Output of a DFT surrogate for real and hypothetical materials (not first-principles results):

We ran ML-r2SCAN+rVV10 on H2KO2P (Pnma, orthorhombic) and found that its formation enthalpy is -1.44 eV atom⁻¹. When As3Cs2K6Rb (P-3m1, trigonal) is calculated with ML-LAK, the formation enthalpy is -0.43 eV atom⁻¹. When V5Si3 on BAs(001) is calculated with ML-r²SCAN, the interface energy is 1.72 J/m^2. We ran ML-r²SCAN on the (112) Al10Ni2Sr3 surface (I4/mmm, tetragonal) and found that its E_surf is 0.96 J/m^2. When amorphous Al70Pb18Si12 oxynitride with 50% N is calculated with ML-r²SCAN (remark: a learned potential made the glass), the zero-frequency dielectric constant is 12.2. When F4InV (C2/m, monoclinic) (at T = 300 K) is calculated with ML-r2SCAN+U+rVV10, the lattice thermal conductivity κ_pure of isotopically pure material is 1.62 W/m-K. We ran ML-HSE06 on Cr2GdKO8 (P-3m1, trigonal) and found that its predicted band gap is 3.97 eV. We ran ML-r²SCAN on the (111) FeN2Ti surface (P2/c, monoclinic) and found that its E_surf is 1.25 J/m^2. We ran ML-HSE06+SOC on the GaAs1−xSbx (x = 0.625)/In0.0625Al0.9375As0.5Sb0.5 interface, strained to ZnTe (001) (remark: this method failed a lab check) and found that its conduction band offset of In0.0625Al0.9375As0.5Sb0.5 with respect to GaAs0.375Sb0.625 is 0.53 eV. When a dilute Au dopant in La (P63/mmc, hexagonal) is calculated with ML-r²SCAN, the enthalpy of solution from the pure element is -1.01 eV. When the amorphous Nb0.6Sn0.4O2.3/4H-SiC interface is calculated with ML-r2SCAN with hybrid band edges (remark: a learned potential made the glass; this method failed a lab check), the ΔEc (Nb0.6Sn0.4O2.3 minus 4H-SiC) is -0.31 eV. We ran ML-r2SCAN+rVV10 on the (061) surface of Mg2TaO4 (C2221) and found that its E_surf is 1.38 J/m^2. When I41/amd Sn(110) on F-43m ZnTe(100) is calculated with ML-r2SCAN+rVV10 (remark: this method failed a lab check), the work of separation W_sep is 0.66 J/m^2. We ran an ML model of the study of adsorption in HSE06+D4 (starting from r2SCAN+rVV10's structures) on the (11-20) AlBrSe surface (P63mc, hexagonal) and found that its ΔE_ads(CO) at the HSE06-D4 level is -0.54 eV. We ran ML-r²SCAN on O2SSnSr (P4mm, tetragonal) (at T = 300 K) and found that its lattice thermal conductivity κ_pure of isotopically pure material is 10.2 W/m-K. When a MgAl2O4 (110)/NbC (100) junction is calculated with ML-r2SCAN+rVV10 (remark: this method failed a lab check), the work of separation W_sep is 1.40 J/m^2.